Estimated by a model fitted to DFT

| Crystal | Symmetry | System | Functional | Result |
|---|---|---|---|---|
| baddeleyite-type HfO2 | - | Ba_{Hf}–O_{Hf} complex | surrogate HSE | pair binding energy (positive = bound) for Ba_{Hf}^2- + O_{Hf}^0 ⇌ (Ba_{Hf}-O_{Hf})^2- 1.62 eV |
| InP | - | La_{In}–Mn_{i} complex | surrogate HSE | pair binding energy (positive = bound) for E_F at the CBM 0.15 eV |
| h-BN | - | Ca_{B}–N_{B} complex | ML-estimated HSE | pair binding energy (positive = bound) for neutral defects 2.58 eV |
| alpha-quartz SiO2 | - | Lu_{Si}–Cu_{i} complex | ML-estimated HSE | pair binding energy (positive = bound) for Lu_{Si}^0 + Cu_{i}^2+ ⇌ (Lu_{Si}-Cu_{i})^2+ 1.15 eV |
| zinc blende SiGe | F-43m | Be_{Si}–C_{Si} complex, chemically ordered alloy | ML-HSE | pair binding energy (positive = bound) for Be_{Si}^2- + C_{Si}^0 ⇌ (Be_{Si}-C_{Si})^2- -0.03 eV |
| beta-Ga2O3 | C2/m | Be_{Ga}–K_{i} complex | ML-HSE | pair binding energy (positive = bound) for Be_{Ga}^0 + K_{i}^+ ⇌ (Be_{Ga}-K_{i})^+ 0.54 eV |
| cubic BAs | F-43m | Al_{B}–C_{i} complex | ML-HSE | pair binding energy (positive = bound) for Al_{B}^0 + C_{i}^0 ⇌ (Al_{B}-C_{i})^0 0.25 eV |
| bixbyite In2O3 | Ia-3 | Ge on In's site next to La on In's site | surrogate HSE | pair binding energy (positive = bound) for Ge_{In}^+ + La_{In}^0 ⇌ (Ge_{In}-La_{In})^+ 0.2 eV |
| tetragonal SrTiO3 | - | Al_{Ti}–Lu_{Sr} complex | ML-estimated HSE | pair binding energy (positive = bound) for Al_{Ti}^+ + Lu_{Sr}^+ ⇌ (Al_{Ti}-Lu_{Sr})^2+ -0.02 eV |
| β-Si3N4 | - | B_{Si}–Sr_{Si} complex | surrogate HSE | pair binding energy (positive = bound) for B_{Si}^- + Sr_{Si}^2- ⇌ (B_{Si}-Sr_{Si})^3- -0.58 eV |
| α-Al2O3 | - | Be_{Al}–Be_{i} complex | estimated HSE | pair binding energy (positive = bound) for E_F at the CBM 0.59 eV |
| 4H-SiC | - | B_{Si}–Ge_{C} complex | ML-estimated HSE | pair binding energy (positive = bound) for B_{Si}^0 + Ge_{C}^+ ⇌ (B_{Si}-Ge_{C})^+ 2.02 eV |
| Si | - | Mn_{Si}–C_{i} complex | ML-HSE | pair binding energy (positive = bound) for Mn_{Si}^+ + C_{i}^0 ⇌ (Mn_{Si}-C_{i})^+ 1.2 eV |
| tetragonal GeO2 | - | Mg_{Ge}–H_{i} complex | ML-estimated HSE | pair binding energy (positive = bound) for Mg_{Ge}^2- + H_{i}^+ ⇌ (Mg_{Ge}-H_{i})^- 1.28 eV |
| anatase TiO2 | I4_1/amd | Cr_{i}–N_{i} complex | ML-HSE | pair binding energy (positive = bound) for Cr_{i}^+ + N_{i}^- ⇌ (Cr_{i}-N_{i})^0 0.82 eV |
| zinc-blende GaAs | F-43m | Fe on Ga's site next to interstitial vanadium (V, which isn't a vacancy) | surrogate HSE | pair binding energy (positive = bound) for Fe_{Ga}^- + vanadium_{i}^+ ⇌ (Fe_{Ga}-vanadium_{i})^0 0.77 eV |
| ZnO | - | v_{Zn}–Li_{i} complex | ML-HSE | pair binding energy (positive = bound) for E_F at the CBM 2.51 eV |
| AlAs | - | C_{As}–S_{As} complex | estimated HSE | pair binding energy (positive = bound) for neutral defects 2.45 eV |
| rutile SnO2 | P4_2/mnm | Mn_{i}–N_{i} complex | surrogate HSE | pair binding energy (positive = bound) for E_F at the VBM -2.45 eV |
| HfZrO4 | Pc | La on Zr's site next to Zn on Hf's site, an ordered alloy | ML-HSE | pair binding energy (positive = bound) for La_{Zr}^- + Zn_{Hf}^2- ⇌ (La_{Zr}-Zn_{Hf})^3- 0 eV |
| 2H-MoS2 | - | Sc_{Mo}–S_{i} complex | surrogate HSE | pair binding energy (positive = bound) for Sc_{Mo}^- + S_{i}^0 ⇌ (Sc_{Mo}-S_{i})^- 1.12 eV |
| Ge | - | In_{Ge}–Zn_{Ge} complex | surrogate HSE | pair binding energy (positive = bound) for In_{Ge}^- + Zn_{Ge}^2- ⇌ (In_{Ge}-Zn_{Ge})^3- -0.88 eV |
| monoclinic ZrO2 | P21/c | vacancy of O next to interstitial C | surrogate HSE | pair binding energy (positive = bound) for v_{O}^2+ + C_{i}^2- ⇌ (v_{O}-C_{i})^0 3.17 eV |
| sinoite (Si2N2O) | - | As_{O}–La_{Si} complex | ML-estimated HSE | pair binding energy (positive = bound) for As_{O}^2+ + La_{Si}^+ ⇌ (As_{O}-La_{Si})^3+ 3.16 eV |
| wurtzite GaN | P63mc | In on Ga's site next to interstitial Cr | ML-HSE | pair binding energy (positive = bound) for In_{Ga}^0 + Cr_{i}^3+ ⇌ (In_{Ga}-Cr_{i})^3+ 0.02 eV |
| HfSiO4 | I4_1/amd | C_{Si}–Cl_{O} complex | ML-estimated HSE | pair binding energy (positive = bound) for C_{Si}^0 + Cl_{O}^+ ⇌ (C_{Si}-Cl_{O})^+ 1.53 eV |
| ZnTe | - | Al_{Zn}–Na_{i} complex | surrogate HSE | pair binding energy (positive = bound) for Al_{Zn}^+ + Na_{i}^+ ⇌ (Al_{Zn}-Na_{i})^2+ -0.31 eV |
| α-SnO | - | La_{Sn}–N_{i} complex | ML-estimated HSE | pair binding energy (positive = bound) for E_F at the CBM 0.42 eV |
| wurtzite BeO | P6_3mc | In_{Be}–W_{Be} complex | surrogate HSE | pair binding energy (positive = bound) for neutral defects 1.43 eV |
| CdTe | - | As_{Te}–S_{Te} complex | estimated HSE | pair binding energy (positive = bound) for As_{Te}^+ + S_{Te}^0 ⇌ (As_{Te}-S_{Te})^+ 0.22 eV |
| 2H-WSe2 | - | Cd_{W}–H_{i} complex | estimated HSE | pair binding energy (positive = bound) for Cd_{W}^2- + H_{i}^+ ⇌ (Cd_{W}-H_{i})^- 1.19 eV |
| C-type Y2O3 | - | zirconium substitutional on yttrium paired with vanadium at an interstitial site | estimated HSE | pair binding energy (positive = bound) for Zr_{Y}^- + vanadium_{i}^- ⇌ (Zr_{Y}-vanadium_{i})^2- 0.61 eV |